Estimated by a model fitted to DFT

- film of FePt(100) on LaRh2(110): ML-predicted r2SCAN+rVV10 work of interfacial separation 4.21 J m⁻²
- film of TaAs(001) on HfC(100): ML-predicted r2SCAN+rVV10 work of interfacial separation 2.77 J m⁻²
- film of cubic SrZrO3(100) on BaCu2Se2(100): ML-predicted r2SCAN+rVV10 work of interfacial separation 1.33 J m⁻²
- film of NiB(010) on Zr2Ni(211): ML-predicted r2SCAN+rVV10 work of interfacial separation 4.03 J m⁻²
- film of NbC(100) on Mg2Sn(110): ML-predicted r2SCAN+rVV10 (remark: this method failed a lab check: work of separation) work of interfacial separation 1.06 J m⁻²
- film of Mo5Si3(101) on MgV2O6(001): ML-predicted r2SCAN+rVV10 (remark: this method failed a lab check: work of separation) work of interfacial separation 2.34 J m⁻²
- film of GeSe(100) on CaI2(0001): ML-predicted r2SCAN+rVV10 work of interfacial separation 0.21 J m⁻²
- film of PbI2(0001) on BaWO4(001): ML-predicted r2SCAN+rVV10 work of interfacial separation 0.26 J m⁻²
- film of Ta5B6(010) on Sc3InN(100): ML-predicted r2SCAN+rVV10 work of interfacial separation 4.24 J m⁻²
- film of Ir2Si(100) on TiSi2(010) (Fddd): ML-predicted r2SCAN+rVV10 work of interfacial separation 4.34 J m⁻²
- film of AlB2(10-12) on Ba3P4(110): ML-predicted r2SCAN+rVV10 (remark: this method failed a lab check: work of separation) work of interfacial separation 1.32 J m⁻²
- film of LaH2(111) on Nb5Se4(100): ML-predicted r2SCAN+rVV10 work of interfacial separation 1.14 J m⁻²